# Estimates from a network trained on simulations for materials that may not exist (not simulated directly)

Formula	Theory	Remark	Dens. [g/cc]
amorphous S0.47Sb0.36Ge0.17	ML-r2SCAN+rVV10	a learned potential made the glass	4.25
amorphous tungsten lanthanum oxynitride (La/(W+La) = 0.39, N/(N+O) = 0.65)	ML-r2SCAN+rVV10	a learned potential made the glass	7.88